Compound & Symmetry & Method & Refractive index at a wavelength of 589 nm \\
\hline
Rb4CaO4 & P-1 & ML-r²SCAN shifted to the HSE06 gap & 1.71 \\
Hg2BrO5 & C2 & ML-r²SCAN shifted to the HSE06 gap & 2.19 \\
CuZn3Y2Na2F16 & R3 & ML-r²SCAN shifted to the HSE06 gap & 1.44 \\
LuPSe4 & P-1 & ML-r²SCAN+rVV10 shifted to the HSE06 gap & 2.82 \\
Ga2Ge4O15 & P2_1/c & ML-r²SCAN+U shifted to the HSE06 gap & 1.69 \\
YbSmO3 & Pnma & ML-r²SCAN shifted to the HSE06 gap & 1.90 \\
Sn3NiF9 & Cc & ML-r²SCAN+U shifted to the HSE06 gap & 1.75 \\
Ag2Rb4SbAs & Amm2 & ML-r²SCAN+rVV10 shifted to the HSE06 gap & 3.21 \\
AuCs3H7 & P4/mbm & ML-r²SCAN shifted to the HSE06 gap & 1.91 \\
Cu2CaSr2ClO4F & P1 & ML-r²SCAN shifted to the HSE06 gap & 2.18 \\
V4O10H & Aem2 & ML-r²SCAN+U shifted to the HSE06 gap & 2.37 \\
Rb2KMg2Cl7 & C2 & ML-r²SCAN+rVV10 shifted to the HSE06 gap & 1.64 \\
monazite-type YPO4 & - & ML-r²SCAN shifted to the HSE06 gap & 1.78 \\
MgDySrS4 & P-1 & ML-r²SCAN shifted to the HSE06 gap & 2.36 \\
AgRbO & C2/m & ML-r²SCAN+rVV10 shifted to the HSE06 gap & 2.01 \\
SiMgTeO6 & C2 & ML-r²SCAN+U shifted to the HSE06 gap & 1.80 \\
ScSeI & Pmmn & ML-r²SCAN+rVV10 shifted to the HSE06 gap & 2.76 \\
KNaPa2F12 & P21 & ML-r²SCAN+rVV10 shifted to the HSE06 gap & 1.53 \\
C14H14ClN3O2 & P21 & ML-r²SCAN+rVV10 shifted to the HSE06 gap & 1.83 \\
VIn2O5 & P2_1/c & ML-r²SCAN+U shifted to the HSE06 gap & 2.24 \\
NaPH & P1 & ML-r²SCAN shifted to the HSE06 gap & 2.18 \\
C6H16Cl2SiP2 & P-1 & ML-r²SCAN+rVV10 shifted to the HSE06 gap & 1.75 \\
ordered Cs0.4Li0.6Cl & C2/m & ML-r²SCAN+rVV10 shifted to the HSE06 gap & 1.65 \\
MnLi5Cl8 & Cmmm & ML-r²SCAN+U shifted to the HSE06 gap & 1.83 \\